Estimated by a model fitted to DFT

Formula, Functional, Remark, Work of separation (WoS) [J m-2]
ZrSi(010) [Cmcm] on top of BaSe(100) [Fm3̄m], surrogate r²SCAN+rVV10, this method failed a lab check: work of separation, 0.52
MgB₄(001) [Pnma] on top of BaCu₂S₂(001) [Pnma], surrogate r²SCAN+rVV10, -, 2.19